Surrogate-model predictions for real and hypothetical materials

| Compound | Functional | Remark | Result |
|---|---|---|---|
| interface of NaTaO3 with PbSn0.25Ti0.75O3, coherently strained to (001)-oriented SrTiO3 | an ML model of a dielectric-dependent hybrid with spin–orbit coupling | this method failed a lab check | CBM of PbSn0.25Ti0.75O3 relative to NaTaO3 -0.56 eV |
| interface of CaSn0.5Ge0.5O3 with PbTiO3, coherently strained to (001)-oriented Ba0.5Pb0.5TiO3 | an ML model of a dielectric-dependent hybrid with spin–orbit coupling | this method failed a lab check | CBM of PbTiO3 relative to CaSn0.5Ge0.5O3 -0.30 eV |
| interface of Ba0.5Sr0.5TiO3 with KNb0.75Sb0.25O3, coherently strained to (001)-oriented SrSnO3 | an ML model of a dielectric-dependent hybrid with spin–orbit coupling | this method failed a lab check | CBM of KNb0.75Sb0.25O3 relative to Ba0.5Sr0.5TiO3 -0.43 eV |
| interface of SrZrO3 with KTa0.75Nb0.25O3, coherently strained to (001)-oriented NdGaO3 | an ML model of a dielectric-dependent hybrid with spin–orbit coupling | this method failed a lab check | CBM of KTa0.75Nb0.25O3 relative to SrZrO3 -2.18 eV |
| interface of β-In0.25Ga1.75O3 with β-Al0.25In0.25Ga1.5O3, coherently strained to (001)-oriented β-Al0.75Ga1.25O3 | an ML model of a dielectric-dependent hybrid with spin–orbit coupling | this method failed a lab check | CBM of β-Al0.25In0.25Ga1.5O3 relative to β-In0.25Ga1.75O3 0.18 eV |
| SrZr0.75Hf0.25O3/KNbO3 on Ba0.5Sr0.5ZrO3(001) | an ML model of a dielectric-dependent hybrid with spin–orbit coupling | this method failed a lab check | CBM of KNbO3 relative to SrZr0.75Hf0.25O3 -2.58 eV |
| interface of β-Al0.5In0.25Ga1.25O3 with β-Al1.25In0.25Ga0.5O3, coherently strained to (010)-oriented β-Al1.25In0.25Ga0.5O3 | an ML model of a dielectric-dependent hybrid with spin–orbit coupling | this method failed a lab check | CBM of β-Al1.25In0.25Ga0.5O3 relative to β-Al0.5In0.25Ga1.25O3 0.54 eV |
| interface of β-Al0.25In0.5Ga1.25O3 with β-AlIn0.25Ga0.75O3, coherently strained to (001)-oriented β-Al0.25In0.25Ga1.5O3 | an ML model of a dielectric-dependent hybrid with spin–orbit coupling | this method failed a lab check | CBM of β-AlIn0.25Ga0.75O3 relative to β-Al0.25In0.5Ga1.25O3 0.67 eV |